# Estimates from a network trained on simulations for real and hypothetical materials

We ran ML-r²SCAN+rVV10 with HSE06 band edges on a film of rhombohedral AgScO2(0001) on cubic PbTe(111), lattice match 3 and found that its valence band offset ΔEv (positive if lower in PbTe) is -1.07 eV. When a film of monoclinic As2Te3(001) on trigonal GaPO4(10-10) is calculated with ML-r²SCAN+rVV10 with HSE06 band edges, the valence band offset ΔEv (positive if lower in GaPO4) is 5.30 eV. We ran ML-r²SCAN+rVV10 with HSE06 band edges on C2/c Nb2O5(100) on P2/c Lu2WO6(101) and found that its valence band offset ΔEv (positive if lower in Lu2WO6) is 0.12 eV. When F-43m InAs(110) on P4mm BaTiO3(110), fit 3 is calculated with ML-r²SCAN+rVV10 with HSE06 band edges, the valence band offset ΔEv (positive if lower in BaTiO3) is 2.86 eV. When a film of hexagonal LaBr3(10-10) on rhombohedral LaSb5O12(10-14) is calculated with ML-r²SCAN+rVV10 with HSE06 band edges, the valence band offset ΔEv (positive if lower in LaSb5O12) is 0.61 eV. When a film of trigonal Si3N4(10-10) on rhombohedral Ga2O3(01-12) is calculated with ML-r²SCAN+rVV10 with HSE06 band edges, the valence band offset ΔEv (positive if lower in Ga2O3) is 2.11 eV. We ran ML-r²SCAN+rVV10 with HSE06 band edges on a film of tetragonal Sr3Ti2O7(001) on cubic AlP(110) and found that its valence band offset ΔEv (positive if lower in AlP) is -2.22 eV. When a film of tetragonal Bi2MgO6(110) on cubic Ge(110) is calculated with ML-r²SCAN+rVV10 with HSE06 band edges, the valence band offset ΔEv (positive if lower in Ge) is -1.93 eV. When a film of orthorhombic RuP2(101) on tetragonal Sr4As2O(001) is calculated with ML-r²SCAN+rVV10 with HSE06 band edges, the valence band offset ΔEv (positive if lower in Sr4As2O) is 0.35 eV. When a film of rhombohedral CdCN2(01-12) on cubic BaS(100) is calculated with ML-r²SCAN+rVV10 with HSE06 band edges, the valence band offset ΔEv (positive if lower in BaS) is -0.05 eV. We ran ML-r²SCAN+rVV10 with HSE06 band edges on a film of cubic K2Te(110) on cubic Ba2MgWO6(100) and found that its valence band offset ΔEv (positive if lower in Ba2MgWO6) is 2.35 eV. When a film of trigonal BaMg2As2(0001) on tetragonal CuInSe2(110) is calculated with ML-r²SCAN+rVV10 with HSE06 band edges, the valence band offset ΔEv (positive if lower in CuInSe2) is -0.06 eV. We ran ML-r²SCAN+rVV10 with HSE06 band edges on P63/mmc BaAgSb(10-10) on Pnma Sr2Sn(100) and found that its valence band offset ΔEv (positive if lower in Sr2Sn) is 0.09 eV. We ran ML-r²SCAN+rVV10 with HSE06 band edges on Fm-3m SrO(100) on F-43m InAs(100) and found that its valence band offset ΔEv (positive if lower in InAs) is -2.28 eV. We ran ML-r²SCAN+rVV10 with HSE06 band edges on Fm-3m KBr(110) on P63/mmc WS2(0001), fit 2 and found that its valence band offset ΔEv (positive if lower in WS2) is -1.26 eV. We ran ML-r²SCAN+rVV10 with HSE06 band edges on a film of orthorhombic AlInN2(100) [wurtzite (11-20)] on cubic BAs(110) and found that its valence band offset ΔEv (positive if lower in BAs) is -1.70 eV. We ran ML-r²SCAN+rVV10 with HSE06 band edges on a film of trigonal SiO2(10-10) on monoclinic HfZrO4(10-2) [ferroelectric hafnia (210)] and found that its valence band offset ΔEv (positive if lower in HfZrO4) is -0.75 eV. We ran ML-r²SCAN+rVV10 with HSE06 band edges on a film of cubic CaF2(111) on hexagonal BaNiO3(11-20) and found that its valence band offset ΔEv (positive if lower in BaNiO3) is -2.33 eV. We ran ML-r²SCAN+rVV10 with HSE06 band edges on a film of orthorhombic LaInO3(110) on cubic CeO2(111) and found that its valence band offset ΔEv (positive if lower in CeO2) is 0.31 eV. We ran ML-r²SCAN+rVV10 with HSE06 band edges on a film of cubic CaS(100) on rhombohedral LiRhO2(0001) and found that its valence band offset ΔEv (positive if lower in LiRhO2) is 0.03 eV. When Fm-3m NaCl(100) on Cmcm InVO4(010) is calculated with ML-r²SCAN+rVV10 with HSE06 band edges, the valence band offset ΔEv (positive if lower in InVO4) is 0.66 eV. We ran ML-r²SCAN+rVV10 with HSE06 band edges on R-3 BiI3(0001) on R-3m Bi2Te2Se(0001) and found that its valence band offset ΔEv (positive if lower in Bi2Te2Se) is -1.35 eV. When a film of cubic VFeSb(110) on cubic SnF3(110) is calculated with ML-r²SCAN+rVV10 with HSE06 band edges, the valence band offset ΔEv (positive if lower in SnF3) is 1.93 eV. When P21/m HfSe3(001) on P21/m Bi2In4S9(001) is calculated with ML-r²SCAN+rVV10 with HSE06 band edges, the valence band offset ΔEv (positive if lower in Bi2In4S9) is 0.16 eV.